Estimates, from a fitted model

compound | ML-estimated thermal conductivity [W/(m K)]
Rb3WCl7 | 0.9
ZnSiSb2 | 13
Ga7C3N3 | 16
Bi2CrMn2 | 3.3
Ag2ZrTeO6 | 2.2
Cd0.32Sr0.68F2 | 2.1
Pr2Ge2O7 | 2.2
K3Lu2Sb3Te9 | 0.65